Estimated by a model fitted to DFT

1. P4/mmm Sr2Nb5O9(001)/Fd-3m ZnAl2O4(100) stack: ML-r²SCAN+rVV10 (remark: this method failed a lab check: work of separation) work of separation 2.5 J/m²
2. Pm-3m TbZn(100)/Fd-3m Gd2Sn2O7(110) stack: ML-r²SCAN+rVV10 (remark: this method failed a lab check: work of separation) work of separation 2.5 J/m²
3. I41md TaP(101)/Pmmn Ag3Sn(021) stack: ML-r²SCAN+rVV10 work of separation 2 J/m²
4. P-3m1 Ta2C(01-11)/P63/mmc LiO(10-10) stack: ML-r²SCAN+rVV10 (remark: this method failed a lab check: work of separation) work of separation 4.8 J/m²
5. P4/nmm TaMoN(001)/I4/m Ba2CaWO6(001) stack: ML-r²SCAN+rVV10 (remark: this method failed a lab check: work of separation) work of separation 2 J/m²
6. R-3m RbPrSe2(0001) on F-43m CuI(111)B: ML-r²SCAN+rVV10 work of separation 0.5 J/m²
7. Fm-3m Cu(111)/Pm-3m CoAl(110) stack: ML-r²SCAN+rVV10 work of separation 3.6 J/m²
8. I4/mmm TiGa3(112)/P-31m CaSb2O6(10-12) stack: ML-r²SCAN+rVV10 (remark: this method failed a lab check: work of separation) work of separation 1.9 J/m²
9. Immm V3B4(001)/I4/mmm SnF4(001) stack: ML-r²SCAN+rVV10 (remark: this method failed a lab check: work of separation) work of separation 1.6 J/m²
10. Im-3m Ra(100)/Fd-3m C(100) stack: ML-r²SCAN+rVV10 (remark: this method failed a lab check: work of separation) work of separation 2.1 J/m²
11. I41/amd Sn(110)/Immm Na2PtO2(001) stack: ML-r²SCAN+rVV10 (remark: this method failed a lab check: work of separation) work of separation 0.5 J/m²
12. I4/mcm Zr2Si(101)/Pna21 ZnGeN2(010) stack: ML-r²SCAN+rVV10 (remark: this method failed a lab check: work of separation) work of separation 3 J/m²
13. P63/mmc Ru(10-10)/P63/mmc Ti2AlN(0001) stack: ML-r²SCAN+rVV10 work of separation 6.2 J/m²
14. Pm-3m ScAl3(110) on Pbcm TlF(100): ML-r²SCAN+rVV10 (remark: this method failed a lab check: work of separation) work of separation 0.7 J/m²
15. Fd-3m ZrW2(110) on Fd-3m LaMg2(110): ML-r²SCAN+rVV10 work of separation 3.3 J/m²
16. P42/mnm SnO2(110)/P213 RuSi(100) stack: ML-r²SCAN+rVV10 work of separation 1.9 J/m²
17. Pm-3m SmRh(110)/I4/mmm Ba2ZrS4(001) stack: ML-r²SCAN+rVV10 (remark: this method failed a lab check: work of separation) work of separation 1.3 J/m²
18. Pnma Sr3SiO(100)/P-4m2 InGaAs2(100) [zincblende (110)] stack: ML-r²SCAN+rVV10 work of separation 1 J/m²
19. P63/mmc LiNbO2(0001) on Pnna SnWO4(010): ML-r²SCAN+rVV10 work of separation 1.2 J/m²
20. Pm-3m FeCo(110)/Pnnm FeSe2(101) stack: ML-r²SCAN+rVV10 (remark: this method failed a lab check: work of separation) work of separation 2 J/m²
21. P63/mmc NiAs(10-10)/P63/mmc AlTi4N3(0001) stack: ML-r²SCAN+rVV10 work of separation 3.7 J/m²
22. Fm-3m ZrB12(110)/Fm-3m Ag(110) stack: ML-r²SCAN+rVV10 work of separation 2.4 J/m²
23. Pm-3m BaSnO3(100) on Fd-3m ZnCr2O4(100): ML-r²SCAN+rVV10 work of separation 2 J/m²
24. P4/mmm BaNb4O6(001)/Fd-3m LiGa(110) stack: ML-r²SCAN+rVV10 work of separation 1.3 J/m²